README: all listed values are machine-learned estimates of what the stated method would give and should not be cited as calculations or measurements. Some random noise has been added.

If you need the binding energy (neutral pair relative to its separate neutral parts, positive if bound) for SiGe with a single Cu atom replacing Si sitting right next to the Mn_Si substitutional defect, ML-HSE06 gives 0.7 eV.
At the ML-r2SCAN+rVV10 level, the relaxed separation work (lower of the values for leaving the impurity on the film or on the substrate) for a layer of Ag(001) on a substrate of Sr-ended SrHfO3(010) (orthorhombic perovskite structure) with 0.89 ML of C sandwiched between them (remark: this method failed a lab check: a work of adhesion's change between two substrates) is 1.02 J/m².
The ML-r2SCAN functional places the segregation energy per dopant atom for the P_Si substitutional defect at the plane of contact between LaGe (relaxed from COD 7222537) and Si(111) (remark: an idealized interface) at -1.8 eV.
When the Re_Ge substitutional defect as a nearest neighbour of an interstitial Li atom in Ge is treated with ML-HSE06, the association energy (energy released on pairing, with all species neutral) is 1.2 eV.
Going by ML-r2SCAN, the segregation energy (negative when the best interface site is more stable than a site inside the semiconductor) for Cr at an interstitial site at the interface that Si(111) forms with BeAu (remark: an idealized interface) should be -1.7 eV.
Modelling Si with an interstitial vanadium atom sitting right next to a single O interstitial (remark: all defects neutral) with ML-HSE06, one finds that the defect-defect binding energy is 0.5 eV.
We consider substitutional P on the Ge site adjacent to Mn at an interstitial site in SiGe, ordered as zinc blende (the real alloy is random), for which the ML-HSE06 defect binding energy (pair and separate parts all uncharged, positive means bound) is 0.8 eV.
Density functional theory with ML-HSE06 puts the interstitial-to-cluster binding energy for interstitial Fe trapped by the vacancy-centred C3V cluster in germanium (remark: all defects neutral) at 3.4 eV.
Q: What is the ML-r2SCAN+rVV10 work of separation for the Ir(001)/rock salt-type VN(110) interface with 11.3 B atoms per square nanometre (remark: this method has passed no lab check, and failed one on pairs that react)? A: 3.87 J/m².
Estimated pair stabilization energy (energy saved by combining two neutral defects into a neutral complex) for O on the Si sublattice with Cr at an interstitial site as its nearest neighbour in SiGe (ML-HSE06): 2.5 eV.
For a pair of adjacent defects in C (Fd-3m) comprising the Ca-on-C substitution and Zr on a host lattice site, we find the ML-HSE06 binding energy (energy released when two neutral defects form a neutral pair) to be 2.76 eV.
